Surrogate-model predictions

{"formula": "hexagonal Zr₅Ge₃ (10-10) on orthorhombic Sb₂Se₃ (101)", "xc": "ML-r²SCAN+rVV10", "remark": "this method failed a lab check: work of separation", "W_sep [J/m²]": 2.83}
{"formula": "hexagonal MgB₂ (10-11) on NaTl-type LiGa (111)", "xc": "ML-r²SCAN+rVV10", "W_sep [J/m²]": 1.41}